# Neural-network predictions for possibly hypothetical materials (not first-principles results)

ML-r2SCAN with HSE06 band edges gives the InAlP2(001)–LaCu2 interface (remark: this method failed a lab check) an electron barrier of 0.7 eV. ML-r2SCAN with HSE06 band edges predicts that Ag3Sb on InGaP2(110) (remark: this method failed a lab check) has an electron barrier of 1.1 eV. ML-r2SCAN with HSE06 band edges predicts that the ZnTe(001)–Y5Si3 interface (remark: this method failed a lab check) has an electron barrier of 0.7 eV. ML-r2SCAN with HSE06 band edges predicts that Pd3Sn on β-Ga2O3(100) (remark: this method failed a lab check) has an electron barrier of 0.6 eV. ML-r2SCAN with HSE06 band edges predicts that the β-Ga2O3(001)–Ir2Si interface (remark: this method failed a lab check) has an electron barrier of 0.5 eV. ML-r2SCAN with HSE06 band edges gives the diamond(110)–Hf2Si interface (remark: this method failed a lab check) an electron barrier of 4.3 eV. ML-r2SCAN with HSE06 band edges gives the Si(111)–Sc5Si3 interface (remark: this method failed a lab check) an electron barrier of 0.2 eV. ML-r2SCAN with HSE06 band edges predicts that ScP on Ge(001) (remark: this method failed a lab check) has an electron barrier of 0.4 eV. ML-r2SCAN with HSE06 band edges gives VPd3 on AlGaN2(000-1) (remark: this method failed a lab check) an electron barrier of 2.4 eV. ML-r2SCAN with HSE06 band edges predicts that MoAl5 on Si(110), with segregated Bi (remark: this method failed a lab check) has an electron barrier of 0.4 eV. ML-r2SCAN with HSE06 band edges gives the c-BN(001)–ScRh3 interface (remark: this method failed a lab check) an electron barrier of 3.5 eV. ML-r2SCAN with HSE06 band edges predicts that the InGaP2(110)–Zr2Pd interface (remark: this method failed a lab check) has an electron barrier of 0.8 eV. ML-r2SCAN with HSE06 band edges gives the 4H-SiC(0001)–Y5Sn3 interface (remark: this method failed a lab check) an electron barrier of 1.1 eV. ML-r2SCAN with HSE06 band edges gives the AlGaN2(0001)–Hf5Si3 interface (remark: this method failed a lab check) an electron barrier of 0.7 eV. ML-r2SCAN with HSE06 band edges predicts that the AlAs(001)–YGa2 interface (remark: this method failed a lab check) has an electron barrier of 0.6 eV. ML-r2SCAN with HSE06 band edges predicts that ZrAs on InAlAs2(001) (remark: this method failed a lab check) has an electron barrier of 0.6 eV.